Surrogate-model predictions

F-43m GaN(110) covered by P4/mmm MnIr(112)
functional: surrogate r2SCAN+rVV10
remark: this method failed a lab check: work of separation
work of separation: 2.53 J/m²

P4/mmm TaRu(111) covered by I41md NbAs(001)
functional: surrogate r2SCAN+rVV10
work of separation: 4.58 J/m²